# Surrogate-model predictions for real and hypothetical materials (not simulated directly)

We ran ML-r2SCAN on tetragonal InAg4GeAu8 (space group P4mm, #99) and found that its ω_p,min is 5.8 eV.